Estimated by a model fitted to DFT

When trigonal Sb₂Te(0001)/orthorhombic BaPdS₂(110) is calculated with estimated r2SCAN+rVV10 (remark: this method failed a lab check: work of separation), the ideal work of separation is 0.32 J/m2.